Crystal & Symmetry & Functional & Abbe no. \\
\hline
Cs₃SeIBrF₃ & Fm3̄m & ML-r²SCAN shifted to the HSE06 gap + spin-orbit coupling & 18 \\
C₆H₄Cl₈Br₂P₄ & P2₁/c & ML-r²SCAN+rVV10 shifted to the HSE06 gap & 26 \\
K₃Fe₃(PS₄)₄ & C2/c & ML-r²SCAN+U shifted to the HSE06 gap & 8 \\
C18H36Gd2O18S6 & P-1 & ML-r²SCAN+rVV10 shifted to the HSE06 gap & 50 \\
Li₂Sr₂CeO₅ & C2/m & ML-r²SCAN shifted to the HSE06 gap & 31 \\
TlMnClF₂ & P2₁/m & ML-r²SCAN+rVV10 shifted to the HSE06 gap & 29 \\
Ba₆U₂V₂Ni₃O₂₀ & P3̄ & ML-r²SCAN shifted to the HSE06 gap + spin-orbit coupling & 17 \\
ordered Ba₀.₂₅Sr₅.₇₅SnO₈ & Cmmm & ML-r²SCAN shifted to the HSE06 gap & 35 \\
Ba₆MoO₆(AcO₃)₂ & Cmcm & ML-r²SCAN+rVV10 shifted to the HSE06 gap & 22 \\
Ba₂YBiF₁₀ & P2/c & ML-r²SCAN shifted to the HSE06 gap & 58 \\
USnTa₂O₁₀ & Fddd & ML-r²SCAN shifted to the HSE06 gap & 30 \\
C₆H₁₀EuN₃O₁₁P₂ & C2/c & ML-r²SCAN+rVV10 shifted to the HSE06 gap & 20 \\